Machine-learning estimates, not calculations

When cubic YZn(111) on top of monoclinic Ga4GeO8(20-1) is calculated with estimated r2SCAN+rVV10 (remark: this method failed a lab check: work of separation), the work of interfacial separation is 1.4 J/m^2.

We ran estimated r2SCAN+rVV10 on P6/mmm HfB2(10-11) on P6/mmm LaGa2(10-12) and found that its work of interfacial separation is 2.3 J/m^2.

We ran estimated r2SCAN+rVV10 on orthorhombic PtSi(100) on top of hexagonal Ru2B3(10-12) and found that its work of interfacial separation is 3.4 J/m^2.

We ran estimated r2SCAN+rVV10 on Pm-3m HoRh(110) on Fm-3m CaF2(111) (remark: this method failed a lab check: work of separation) and found that its work of interfacial separation is 0.7 J/m^2.

When cubic TaN(100) on top of tetragonal MoSi2(110) is calculated with estimated r2SCAN+rVV10, the work of interfacial separation is 3 J/m^2.

When cubic BaSnO3(100) on top of orthorhombic CaH2(011) is calculated with estimated r2SCAN+rVV10, the work of interfacial separation is 1.5 J/m^2.

We ran estimated r2SCAN+rVV10 on zinc-blende ZnTe(110) on top of orthorhombic LaGaO3(100) and found that its work of interfacial separation is 0.7 J/m^2.

When rhombohedral SrSn2As2(0001) on top of trigonal SrMg2Sb2(0001) is calculated with estimated r2SCAN+rVV10 (remark: this method failed a lab check: work of separation), the work of interfacial separation is 0.4 J/m^2.